Estimates for ideal, clean interfaces

{"compound": "SrPd₅(101̄0)/LiZn(100)", "method": "ML-predicted r2SCAN+rVV10", "work of separation [J/m²]": 3.3}
{"compound": "CaBr₂(010)/BaS₃(100)", "method": "ML-predicted r2SCAN+rVV10", "work of separation [J/m²]": 0.8}
{"compound": "Pm-3n V3Sb(100) on I-4 Zr3Te(100)", "method": "ML-predicted r2SCAN+rVV10", "work of separation [J/m²]": 3.2}
{"compound": "NbO(100)/Cd(0001)", "method": "ML-predicted r2SCAN+rVV10", "work of separation [J/m²]": 2}